According to ML-r2SCAN meta-GGA, monoclinic MnSe4Zr2 (#12) has a rigidity modulus of 36.1 GPa.
According to ML-r2SCAN with HSE06 band edges, a Va_O center in monoclinic indium tantalate (#13) (remark: further charges may be stable) has an ε(0/−) − Ev of 4.70 eV.
According to ML-r2SCAN with HSE06's shift, a-Ta21S47Te32 (remark: a learned potential made the glass; this method failed a lab check) has a predicted Tauc gap of 1.19 eV.
According to an ML model of a learned potential, amorphous 70.1SiO2–18.8Ta2O5–11Al2O3 (mol%) has a volumetric mass density of 3.66 g/cm³.
According to ML-r2SCAN+U and HSE06, tetragonal Ba3Fe2O6 (#139) has an ion-clamped dielectric constant of 4.41.
At the ML-r2SCAN+rVV10 with HSE06 band edges level, Ba3P2O8(0001) [R-3m]/Sr3P4(100) [Fdd2] shows a valence band step from Sr3P4 to Ba3P2O8 of -2.60 eV.
At the ML-r2SCAN meta-GGA level, tetragonal Ga2S2Te (#109) shows an ε_elec from r2SCAN of 5.88.
At the ML-r2SCAN meta-GGA level, tetragonal GdO2SY (#99) (at 300 K) shows a kL (no isotope scattering) of 13.9 W m⁻¹ K⁻¹.
According to ML-r2SCAN meta-GGA, a (100)-oriented orthorhombic BeCd2HgTe4 surface (#26) has a surface energy γ of 0.22 J m-2.
According to an ML model of a learned potential, amorphous Ge12Se88 has a volumetric mass density of 4.01 g/cm³.
According to ML-r2SCAN+rVV10, Hg2LaSbS2 (P-3m1) has a rigidity modulus of 11.0 GPa.
At the ML-r2SCAN+rVV10 level, C2H8CaO6P2 (C2/c) shows a formation energy per atom of -1.39 eV per atom.